Neural-network predictions for possibly hypothetical materials:

| formula | method | remark | low-frequency dielectric constant |
|---|---|---|---|
| amorphous Ta48W39Ge13 oxide | ML-r2SCAN | a learned potential made the glass | 13.2 |
| amorphous Ge0.77Lu0.23O1.06N0.55 | ML-r2SCAN | a learned potential made the glass | 11.5 |